ML-GGA-PBEsol predicts that holmium aluminum carbide (HoAlC₄) (Cmmm, No. 65) has a ρ(300 K) of 15.9 μΩ·cm.
ML-r²SCAN gives a Pt₃Pb contact on O-terminated diamond(111) a γ_int of -1.13 J/m2.